Rough figures, taken from calculations and perturbed at random.

We consider Sn_i diffusion in orthorhombic YF3 (No. 62, +4 charge state), for which the approximate r2SCAN meta-GGA upper bound on the migration barrier (in all three dimensions) is 1.77 eV.
If you need the upper bound on the migration barrier (in all three dimensions) for Ru migration by the interstitial mechanism in ZnO (P63mc, wurtzite, charge +2) (remark: At the highest saddle the closed shell isn't the lowest electronic state; If the spin changes on the way, to 4 unpaired electrons, the barrier in r2SCAN in the smaller cell could be as low as 1.13 eV; If the spin changes on the way, to 2 unpaired electrons, the barrier in r2SCAN could be as low as 1.01 eV; If the spin changes on the way, to 2 unpaired electrons, the barrier in HSE06 could be as low as 1.35 eV), approximate r2SCAN meta-GGA gives 2.20 eV.
Next is migration of the Sc_Zr–Vac_Zr pair in monoclinic ZrO2 (No. 14, -5 charge state) (remark: The guest and the vacancy have formal charges of one sign, so they may repel, and be kept together only by the definition), where approximate r2SCAN meta-GGA puts the upper bound on the migration barrier (within the (1 0 0) plane) at 2.3 eV.
Question: For W_i diffusion in polar orthorhombic HfO2 (No. 29, +2 charge state), what is the upper bound on the migration barrier (in all three dimensions) in approximate r2SCAN meta-GGA? Answer: 4.0 eV.
The upper bound on the migration barrier (in all three dimensions) that approximate r2SCAN meta-GGA assigns to Pt migration by the interstitial mechanism in HfZrO4 (Pc, ordered ferroelectric, charge +2) is 3.59 eV.
Q: What is the approximate r2SCAN meta-GGA upper bound on the migration barrier (in all three dimensions) for H_i diffusion in zircon-type ZrSiO4 (No. 141, +1 charge state)? A: 0.46 eV.
The entry for migration of the N_O–Vac_O pair in monoclinic HfO2 (No. 14, -1 charge state) records the approximate r2SCAN meta-GGA upper bound on the migration barrier (in all three dimensions) as 3.4 eV.
The predicted upper bound on the migration barrier (within the (0 0 1) plane) for migration of the N_O–Vac_O pair in β-Ga2O3 (No. 12, -1 charge state), using approximate r2SCAN meta-GGA, is 4.17 eV.
The approximate r2SCAN meta-GGA result for the upper bound on the migration barrier (in all three dimensions) of Co_i diffusion in monoclinic ZrO2 (No. 14, +3 charge state, unpaired electrons: 2) (remark: If the spin changes on the way, to 4 unpaired electrons, the barrier in r2SCAN could be as low as 2.93 eV) is 3.39 eV.
Note that the approximate r2SCAN meta-GGA upper bound on the migration barrier (within the (1 0 0) plane) for C migration by the vacancy mechanism in Al2O3 (C2/m, θ-phase, on O's site, paired with a vacancy of O, charge 0) (remark: r2SCAN's barrier changed by +0.39 eV from the smaller supercell to the larger, so it may not be converged in the cell's size) is 3.71 eV.
